# Output of a DFT surrogate (not calculations)

formula  symmetry  case  functional  remark  (+1/0) thermodynamic transition level above the valence band edge [eV]
SnS<sub>2</sub>  P-3m1, #164  Sb substitutional on Sn  ML-HSE06  further charges may be stable  1.53
Zn<sub>2</sub>MoO<sub>4</sub>(TeO<sub>3</sub>)  P2<sub>1</sub>, #4  Al substitutional on Zn  ML-HSE06  further charges may be stable  3.84
gudmundite (FeSbS)  -  interstitial H  ML-r2SCAN with HSE06 band edges  further charges may be stable  0.97
BeTl<sub>2</sub>Te<sub>2</sub>Se<sub>2</sub>  R-3, #148  Te-on-Tl antisite defect  ML-HSE06  further charges may be stable  0.64
Al2SbP  P-4m2  interstitial P  ML-HSE06  further charges may be stable  0.49
AgAl3Sb2Te2  P-4m2  F on Te's site  ML-HSE06  further charges may be stable  0.74
Mg<sub>2</sub>HgCdSe<sub>4</sub>  I-42m, #121  Cu substitutional on Mg  ML-r2SCAN+rVV10 with HSE06 band edges  further charges may be stable  0.33
Cu2WS4  I-42m  Mg on Cu's site  ML-r2SCAN+rVV10 with HSE06 band edges  further charges may be stable  1.47
Ba<sub>4</sub>PtTi<sub>2</sub>O<sub>10</sub>  Cmce, #64  S substitutional on O  ML-HSE06  further charges may be stable  0.92
Ba<sub>3</sub>SnGe<sub>2</sub>O<sub>8</sub>  P-3m1, #164  In substitutional on Ba  ML-r2SCAN with HSE06 band edges  further charges may be stable  1.62
Li<sub>4</sub>Ta<sub>3</sub>PO<sub>12</sub>  R3, #146  Li-on-P antisite defect  ML-r2SCAN with HSE06 band edges  further charges may be stable  1.44
AgScSnSe<sub>3</sub>  Pnma, #62  Sn-on-Sc antisite defect  ML-HSE06  further charges may be stable  0.31
LuYO2(O2)  Cm  F on O's site  ML-r2SCAN with HSE06 band edges  further charges may be stable  1.89
Cu2CdGeTe2Se2  C2  Sb on Ge's site  ML-r2SCAN+rVV10 with HSE06 band edges  further charges may be stable  0.53
AgInS<sub>2</sub>  R-3m, #166  vacancy on the S sublattice  ML-DD-RSH-CAM  further charges may be stable  1.07
Mg<sub>3</sub>HgO<sub>4</sub>  Cmmm, #65  N substitutional on O  ML-r2SCAN with HSE06 band edges  further charges may be stable  0.73
Sr<sub>8</sub>ZrTi<sub>7</sub>As<sub>2</sub>N<sub>14</sub>  I-4m2, #119  native Ti interstitial  ML-HSE06  further charges may be stable  1.52
Ac<sub>6</sub>NpO<sub>12</sub>  R-3, #148  vacancy on the Ac sublattice  ML-r2SCAN with HSE06 band edges  further charges may be stable  1.08
Li<sub>6</sub>NCl<sub>3</sub>  Ibca, #73  vacancy on the Cl sublattice  ML-DD-RSH-CAM  further charges may be stable  3.43
defect chalcopyrite MgGa<sub>2</sub>Se<sub>4</sub>  -  native Mg interstitial  ML-r2SCAN+rVV10 with HSE06 band edges  further charges may be stable  2.66
Cd3TeS2  Fdd2  B on S's site  ML-HSE06  further charges may be stable  0.65
C<sub>10</sub>H<sub>4</sub>O<sub>4</sub>Pb  P-1, #2  vacancy on the C sublattice  ML-HSE06  further charges may be stable  0.28
Mg<sub>2</sub>Cd<sub>2</sub>Te<sub>3</sub>Se  C2, #5  Cu substitutional on Mg  ML-r2SCAN+rVV10 with HSE06 band edges  further charges may be stable  0.15
MgTi<sub>2</sub>O<sub>2</sub>(PO<sub>4</sub>)<sub>2</sub>  P2<sub>1</sub>/c, #14  Sc substitutional on Mg  ML-HSE06  further charges may be stable  4.05
HfSnO<sub>4</sub>  P-1, #2  vacancy on the O sublattice  ML-DD-RSH-CAM  further charges may be stable  3.76
AgAl<sub>3</sub>As<sub>2</sub>Te<sub>2</sub>  Fmm2, #42  vacancy on the As sublattice  ML-HSE06  further charges may be stable  0.55
WN<sub>2</sub>  P6<sub>3</sub>/mmc, #194  Re substitutional on W  ML-r2SCAN+rVV10 with HSE06 band edges  further charges may be stable  1.38
Sc<sub>3</sub>Ga<sub>5</sub>O<sub>12</sub>  Ia-3d, #230  Mn substitutional on Sc  ML-r2SCAN with HSE06 band edges  further charges may be stable  1.48
Sr<sub>6</sub>CeO<sub>8</sub>  Fm-3m, #225  native O interstitial  ML-r2SCAN with HSE06 band edges  further charges may be stable  0.75
hexagonal perovskite Ba<sub>5</sub>Ta<sub>4</sub>O<sub>15</sub>  -  F substitutional on O  ML-r2SCAN with HSE06 band edges  further charges may be stable  4.32
AgAlSe<sub>2</sub>  I-42d, #122  Ti substitutional on Al  ML-DD-RSH-CAM  further charges may be stable  0.80
CdSnAsP  Cc  P vacancy  ML-DD-RSH-CAM  further charges may be stable  0.49